Surrogate-model predictions

Formula & Symmetry & Case & Theory & Result \\
\hline
wurtzite AlN & P63mc & P on Al's site next to Ta on Al's site & ML-DFT-HSE06 & binding energy ($\mathrm{P_{Al}}$ (q = 0) + $\mathrm{Ta_{Al}}$ (q = +1) → ($\mathrm{P_{Al}}$-$\mathrm{Ta_{Al}}$) (q = +1), > 0 is attractive) 1.18 eV \\
beta-gallium sesquioxide & - & nearest-neighbor $\mathrm{Cl_{i}}$–$\mathrm{As_{O}}$ pair & ML-predicted DFT-HSE06 & binding energy ($\mathrm{As_{O}}$ (q = -1) + $\mathrm{Cl_{i}}$ (q = 0) → ($\mathrm{As_{O}}$-$\mathrm{Cl_{i}}$) (q = -1), > 0 is attractive) 0.47 eV \\
indium gallium zinc oxide & P2/m, No. 10 & nearest-neighbor $\mathrm{O_{i}}$–$\mathrm{B_{In}}$ pair, compositionally ordered alloy & estimated DFT-HSE06 & binding energy ($\mathrm{B_{In}}$ (q = 0) + $\mathrm{O_{i}}$ (q = 0) → ($\mathrm{B_{In}}$-$\mathrm{O_{i}}$) (q = 0), > 0 is attractive) 0.73 eV \\
alpha-aluminum(III) oxide & R$\bar{3}$c, No. 167 & nearest-neighbor $\mathrm{C_{i}}$–$\mathrm{Lu_{Al}}$ pair & ML-DFT-HSE06 & binding energy ($\mathrm{Lu_{Al}}$ (q = 0) + $\mathrm{C_{i}}$ (q = -1) → ($\mathrm{Lu_{Al}}$-$\mathrm{C_{i}}$) (q = -1), > 0 is attractive) 0.64 eV \\
elemental silicon-I & - & nearest-neighbor $\mathrm{Co_{i}}$–$\mathrm{Cl_{i}}$ pair & ML-estimated DFT-HSE06 & binding energy ($\mathrm{Cl_{i}}$ (q = +1) + $\mathrm{Co_{i}}$ (q = +1) → ($\mathrm{Cl_{i}}$-$\mathrm{Co_{i}}$) (q = +2), > 0 is attractive) 0.01 eV \\
zincblende indium monophosphide & F$\bar{4}$3m, No. 216 & nearest-neighbor $\mathrm{F_{i}}$–$\mathrm{N_{P}}$ pair & ML-predicted DFT-HSE06 & binding energy (Fermi energy at the conduction band edge, > 0 is attractive) 0.31 eV \\
4H-carborundum & - & nearest-neighbor $\mathrm{In_{Si}}$–$\mathrm{Be_{Si}}$ pair & ML-predicted DFT-HSE06 & binding energy (neutral defects, > 0 is attractive) 0.64 eV \\
zircon-type hafnium(IV) silicate & - & nearest-neighbor $\mathrm{v_{Hf}}$–$\mathrm{Al_{Si}}$ pair & ML-DFT-HSE06 & binding energy ($\mathrm{Al_{Si}}$ (q = -1) + $\mathrm{v_{Hf}}$ (q = -3) → ($\mathrm{Al_{Si}}$-$\mathrm{v_{Hf}}$) (q = -4), > 0 is attractive) -0.42 eV \\
wurtzite GaN & P63mc & C on Ga's site next to F on N's site & ML-predicted DFT-HSE06 & binding energy ($\mathrm{C_{Ga}}$ (q = +1) + $\mathrm{F_{N}}$ (q = 0) → ($\mathrm{C_{Ga}}$-$\mathrm{F_{N}}$) (q = +1), > 0 is attractive) 2.09 eV \\
hexagonal La2O3 & P-3m1 & C on O's site next to Y on La's site & ML-DFT-HSE06 & binding energy ($\mathrm{C_{O}}$ (q = -2) + $\mathrm{Y_{La}}$ (q = 0) → ($\mathrm{C_{O}}$-$\mathrm{Y_{La}}$) (q = -2), > 0 is attractive) 0.14 eV \\
cubic diamond (carbon) & - & nearest-neighbor $\mathrm{Cl_{i}}$–$\mathrm{v_{C}}$ pair & ML-estimated DFT-HSE06 & binding energy ($\mathrm{v_{C}}$ (q = 0) + $\mathrm{Cl_{i}}$ (q = +1) → ($\mathrm{v_{C}}$-$\mathrm{Cl_{i}}$) (q = +1), > 0 is attractive) 6.38 eV \\
wurtzite zinc monoxide & - & nearest-neighbor $\mathrm{N_{i}}$–$\mathrm{Ga_{Zn}}$ pair & surrogate DFT-HSE06 & binding energy ($\mathrm{Ga_{Zn}}$ (q = +1) + $\mathrm{N_{i}}$ (q = -1) → ($\mathrm{Ga_{Zn}}$-$\mathrm{N_{i}}$) (q = 0), > 0 is attractive) 0.88 eV \\
beta-trisilicon tetranitride & - & nearest-neighbor $\mathrm{Mn_{i}}$–$\mathrm{Zr_{Si}}$ pair & ML-DFT-HSE06 & binding energy ($\mathrm{Zr_{Si}}$ (q = 0) + $\mathrm{Mn_{i}}$ (q = +3) → ($\mathrm{Zr_{Si}}$-$\mathrm{Mn_{i}}$) (q = +3), > 0 is attractive) 0.41 eV \\
2H-moly disulfide & - & nearest-neighbor $\mathrm{Sr_{Mo}}$–$\mathrm{F_{S}}$ pair & estimated DFT-HSE06 & binding energy (neutral defects, > 0 is attractive) 2.24 eV \\
bixbyite In2O3 & Ia-3 & Be on In's site next to Ca on In's site & ML-estimated DFT-HSE06 & binding energy ($\mathrm{Be_{In}}$ (q = 0) + $\mathrm{Ca_{In}}$ (q = -1) → ($\mathrm{Be_{In}}$-$\mathrm{Ca_{In}}$) (q = -1), > 0 is attractive) 0.44 eV \\
zincblende aluminium arsenide & - & pair made of a vanadium interstitial defect and a Cl interstitial defect & ML-predicted DFT-HSE06 & binding energy ($\mathrm{Cl_{i}}$ (q = 0) + $\mathrm{vanadium_{i}}$ (q = +1) → ($\mathrm{Cl_{i}}$-$\mathrm{vanadium_{i}}$) (q = +1), > 0 is attractive) 1.07 eV \\
baddeleyite (zirconium(IV) oxide) & - & nearest-neighbor $\mathrm{S_{O}}$–$\mathrm{Hf_{Zr}}$ pair & ML-predicted DFT-HSE06 & binding energy ($\mathrm{Hf_{Zr}}$ (q = 0) + $\mathrm{S_{O}}$ (q = -1) → ($\mathrm{Hf_{Zr}}$-$\mathrm{S_{O}}$) (q = -1), > 0 is attractive) 0.06 eV \\
monoclinic HfO2 & P21/c & Te on O's site next to interstitial C & estimated DFT-HSE06 & binding energy ($\mathrm{Te_{O}}$ (q = 0) + $\mathrm{C_{i}}$ (q = +2) → ($\mathrm{Te_{O}}$-$\mathrm{C_{i}}$) (q = +2), > 0 is attractive) 1.25 eV \\
rutile TiO2 & P42/mnm & Nb on Ti's site next to S on O's site & ML-DFT-HSE06 & binding energy ($\mathrm{Nb_{Ti}}$ (q = +1) + $\mathrm{S_{O}}$ (q = 0) → ($\mathrm{Nb_{Ti}}$-$\mathrm{S_{O}}$) (q = +1), > 0 is attractive) -0.08 eV \\
zincblende gallium monoarsenide & F$\bar{4}$3m, No. 216 & nearest-neighbor $\mathrm{Mn_{i}}$–$\mathrm{Hf_{Ga}}$ pair & surrogate DFT-HSE06 & binding energy (Fermi energy at the valence band edge, > 0 is attractive) -0.46 eV \\
2H-tungsten(IV) selenide & - & nearest-neighbor $\mathrm{Mn_{W}}$–$\mathrm{Ag_{W}}$ pair & ML-estimated DFT-HSE06 & binding energy ($\mathrm{Ag_{W}}$ (q = -1) + $\mathrm{Mn_{W}}$ (q = 0) → ($\mathrm{Ag_{W}}$-$\mathrm{Mn_{W}}$) (q = -1), > 0 is attractive) 0.71 eV \\
red copper oxide & Pn$\bar{3}$m, No. 224 & pair made of a vanadium interstitial defect and a missing O atom & ML-predicted DFT-HSE06 & binding energy ($\mathrm{v_{O}}$ (q = 0) + $\mathrm{vanadium_{i}}$ (q = 0) → ($\mathrm{v_{O}}$-$\mathrm{vanadium_{i}}$) (q = 0), > 0 is attractive) 0.57 eV \\
zincblende boron monoarsenide & - & nearest-neighbor $\mathrm{F_{i}}$–$\mathrm{v_{B}}$ pair & estimated DFT-HSE06 & binding energy ($\mathrm{v_{B}}$ (q = -1) + $\mathrm{F_{i}}$ (q = -1) → ($\mathrm{v_{B}}$-$\mathrm{F_{i}}$) (q = -2), > 0 is attractive) 1.43 eV \\
tungstenite (tungsten(IV) sulfide) & P6$_3$/mmc, No. 194 & nearest-neighbor $\mathrm{Si_{W}}$–$\mathrm{Re_{W}}$ pair & ML-estimated DFT-HSE06 & binding energy ($\mathrm{Re_{W}}$ (q = +1) + $\mathrm{Si_{W}}$ (q = -1) → ($\mathrm{Re_{W}}$-$\mathrm{Si_{W}}$) (q = 0), > 0 is attractive) 0.46 eV \\